Provenance: each value below was estimated by a machine-learned model emulating the named method, and none was calculated or measured. Some random noise has been added.

The table lists the estimated r2SCAN dopant segregation energy for B at a site normally held by Si where WC (WC type) meets Si(001) (remark: an idealized interface) as -1.02 eV.
If you need the solute segregation energy (energy with the dopant at its preferred interface site less that with it in the semiconductor) for one W atom in an interstitial position at the junction of PdGa5 (relaxed from COD 1522867) and Si(110) (remark: an idealized interface), estimated r2SCAN gives -2.07 eV.
The segregation energy (energy change on moving the dopant from inside the semiconductor to its most stable interface site) for the Ag_i defect at the buried interface of NbSi2-covered SiGe(110) (remark: an idealized interface), according to estimated r2SCAN, is about -2.14 eV.
Our estimated r2SCAN estimate of the best-site segregation energy (interface minus semiconductor interior) for an interstitial Ta atom at the interface between TiAl3 and Si(001) (remark: an idealized interface) is -2.04 eV.
The estimated r2SCAN result for the bulk-to-interface segregation energy of Sb on the Si sublattice at the boundary between Si(001) and a film of VIr (relaxed from COD 2310206) (remark: an idealized interface) is about -0.9 eV.
Our estimated r2SCAN estimate of the segregation energy (best interface site versus semiconductor bulk, negative values favour pile-up) for the H_i defect located at the SiGe(110)/V3Ge (relaxed from COD 1538974) boundary (remark: an idealized interface) is -1.4 eV.
The value we adopt for the estimated r2SCAN minimum segregation energy (interface minus semiconductor interior, at the most favourable site) of an extra Zn atom between lattice sites where GdSi2 meets Si(001) (remark: an idealized interface) is -2.2 eV.
Applied to substitutional Al at the NbPt2/Si(111) interface (remark: an idealized interface), estimated r2SCAN gives the interfacial dopant segregation energy as -2.1 eV.
With the estimated r2SCAN functional, the best-site segregation energy (interface minus semiconductor interior) for interstitial Al in the interfacial region of Pd2Ge/Ge(111) (remark: an idealized interface) works out to -3.30 eV.
Based on estimated r2SCAN, the segregation energy (energy change on moving the dopant from inside the semiconductor to its most stable interface site) for the Ti interstitial located at the SiGe(110)/Sb (arsenic type) boundary (remark: an idealized interface) is estimated at -0.9 eV.
For reference, the estimated r2SCAN energy of segregation (dopant at the optimal interface site minus dopant in the semiconductor) for an interstitial N atom at the interface that SiGe(110) forms with GdSi (remark: an idealized interface) is -4.3 eV.
If estimated r2SCAN is used for the Fe interstitial at the Ge(110) face beneath a layer of Hf5Si3 (remark: an idealized interface), the resulting segregation energy (energy change on moving the dopant from inside the semiconductor to its most stable interface site) is -3.1 eV.
Turning to an interstitial Zr atom placed at the NbGe2-on-SiGe(110) interface (remark: an idealized interface), the estimated r2SCAN interface segregation energy (referenced to the dopant inside the semiconductor, negative if the best interface site attracts it) amounts to -3.3 eV.
For B on a host lattice site at the Ge(111) face beneath a layer of YC2 (remark: an idealized interface), the segregation energy (final minus initial energy as the dopant leaves the semiconductor interior for the best interface site) at the estimated r2SCAN level of theory is about -0.1 eV.
Estimated r2SCAN predicts the segregation energy per atom (most stable interface position minus a position inside the semiconductor) for the Hf interstitial at the Nb/Si(110) interface (remark: an idealized interface) to be -3.00 eV.
